These calculated values have been blurred a little, so none is exact.

The value we adopt for the approximate r2SCAN vacancy formation energy of diffusion of molybdenum-site ruthenium via molybdenum vacancies in bcc molybdenum is 2.99 eV.
Density functional theory with approximate r2SCAN puts the segregation energy (from the interior of Si0.5Ge0.5) for B in place of Ge or Si at the interface of Si0.5Ge0.5 on Ge(001) (0.78×10¹⁴ per cm²) (remark: the alloy is an ordered stand-in) at -0.17 eV.
Property: work of separation; system: cubic CoSi$_{2}$(110) grown on CrB-type NiB(111); approximate r²SCAN+rVV10 value: about 3.19 J/m².
[approximate r2SCAN] The binding energy (positive if they attract) (Ge_Y(-1) + Si_Y(-1) → Ge_Y–Si_Y(-2)) for a defect pair of silicon incorporated on the yttrium sublattice and germanium incorporated on the yttrium sublattice in C-type yttrium sesquioxide is 0.74 eV.
The approximate r2SCAN functional places the transition level above valence band (-1/-2) for an aluminum monovacancy in alpha-aluminum(III) oxide (R$\bar{3}$c, rhombohedral) (remark: v_Al can rearrange into a lower defect) at 0.93 eV.
Approximate HSE06 | W migration by the interstitial mechanism in HfO2 (Pca21, polar orthorhombic, charge +6) | migration barrier (along [0 0 1]) | about 3.0 eV
As for a Σ5(210) grain boundary in Cu with B at interstitial site 1 and H at interstitial site 3, the segregation energy per defect with approximate r2SCAN comes out at about -0.63 eV.
With approximate HSE06, the transition level below conduction band (0/-1) for a defect pair of an oxygen monovacancy and fluorine incorporated on the oxygen sublattice in θ-aluminum(III) oxide (C2/m, monoclinic) is about 0.7 eV.
Within approximate r²SCAN+rVV10 with HSE06 band edges, the valence offset (film less substrate) for SiO$_{2}$(100) [I$\bar{4}$2d]/spinel MgSc$_{2}$S$_{4}$(100) comes to about -3.46 eV.
Modelling a defect pair of sulfur incorporated on the carbon sublattice and oxygen incorporated on the carbon sublattice in 4H-carborundum with approximate HSE06, one finds that the transition level below conduction band (+1/0) is 0.5 eV.
For tetragonal LaOBr(001)/trigonal CaCd$_{2}$Sb$_{2}$(0001), the valence offset (film less substrate) expected from approximate r²SCAN+rVV10 with HSE06 band edges is about -4.01 eV.
Approximate PBE0 binding energy (positive if they attract) (Ga_Sn(-1) + Zn_Sn(0) → Ga_Sn–Zn_Sn(-1)) for a defect pair of zinc incorporated on the tin sublattice and gallium incorporated on the tin sublattice in cassiterite (tin(IV) oxide) (remark: the host may rearrange around Ga_Sn–Zn_Sn(-1)): about 0.63 eV.
Note on a WSi$_{2}$(110) contact to single-layer GaSe: unrelaxed work of separation with approximate r²SCAN+rVV10 is 0.4 J/m².
